crystal & symmetry & method & imaginary part of the interband dielectric function at 1.5 eV \\
\hline
Sn$_2$ZnCa$_2$ & C2/m & ML-r2SCAN & 19.6 \\
Ga$_3$MnMg$_2$ & Cmcm & ML-r2SCAN & 36.9 \\
Sc3Ni7P2 & R-3m & ML-r2SCAN & 25.0 \\
AgRuSr$_2$N & P4/mmm & ML-r2SCAN+rVV10 & 14.3 \\
Mg$_2$La$_6$Ca & C2/m & ML-r2SCAN & 31.9 \\
RhNi$_4$Cu$_6$GaHf & P$\bar{6}$m2 & ML-r2SCAN & 28.3 \\
Ti2Zn6C & Fm-3m & ML-r2SCAN & 23.8 \\
Pd6BBi2 & Fm-3m & ML-r2SCAN & 22.6 \\
AlHfSr$_2$ & P4/mmm & ML-r2SCAN & 19.8 \\
Al$_8$ScLa$_3$ & P3m1 & ML-r2SCAN & 32.0 \\
Sc$_4$SeS$_2$ & Cmcm & ML-r2SCAN+rVV10 & 18.8 \\
Ge$_3$TiCo$_4$ & Pmmm & ML-r2SCAN & 21.2 \\
Ga$_5$PtCo$_4$ & P4/mmm & ML-r2SCAN & 16.1 \\
PdIrBa$_2$Si$_6$ & R$\bar{3}$m & ML-r2SCAN & 19.4 \\
Sr2Ni4MgSn3 & P-4m2 & ML-r2SCAN & 15.4 \\
Pt$_7$CoB$_3$ & Cm & ML-r2SCAN & 29.2 \\
Ag$_5$P & Immm & ML-r2SCAN & 21.8 \\
NbCu$_2$Ca$_5$ & I4/mcm & ML-r2SCAN & 20.1 \\
Bi$_7$InAl$_{14}$Mg$_7$P$_3$ & P$\bar{3}$m1 & ML-r2SCAN & 17.5 \\
Y3Ni2Ge3 & Cmcm & ML-r2SCAN & 19.1 \\
Pt$_4$Fe$_4$Ge & I4/mmm & ML-r2SCAN & 30.8 \\
InRhSc$_4$ & F$\bar{4}$3m & ML-r2SCAN & 24.3 \\
HgMgYBa$_2$ & Cc & ML-r2SCAN & 17.8 \\
Ba2Ag5Mg3 & P-4m2 & ML-r2SCAN & 21.0 \\